Li6Ag4Mg5Si5S20 in Pc, (10-1) surface
functional: ML-r²SCAN
ionization energy: 5.70 eV

rhombohedral BaCeSb2(10-14) slab in R-3m, No. 166
functional: ML-r2SCAN+rVV10
ionization energy: 3.93 eV